To the reader: each result here is what a machine-learned model estimates the named functional would give, not a calculation or measurement. Some random noise has been added.

Q: What is the ML-HSE06 binding energy (positive if they attract) (between neutral defects) for a Pt_i-Nb_Ge pair in zinc-blende Si0.5Ge0.5 (F-43m, long-range-ordered alloy)? A: 2.8 eV.
Within ML-HSE06, the complex binding energy (neutral defects, energy released on pairing) for a defect pair of magnesium incorporated on the silicon sublattice and nitrogen incorporated on the germanium sublattice ($\mathrm{Mg_{Si}}$–$\mathrm{N_{Ge}}$) in zinc blende Si$_{0.5}$Ge$_{0.5}$ (ordered alloy phase) comes to 2.4 eV.
If you need the segregation energy per atom (most stable interface position minus a position inside the semiconductor) for S on the Ge sublattice at the interface of TaRh₃ on Ge(110) (remark: an idealized interface), ML-r²SCAN gives about -2.5 eV.
When a film of Cu(111) on X1 oxyorthosilicate-type La₂SiO₅(100) with a sheet density of 1.2e15 B atoms per cm² at the interface (remark: not checked against measurements) is treated with ML-r²SCAN, the work of separation after relaxation is 1.0 J m⁻².
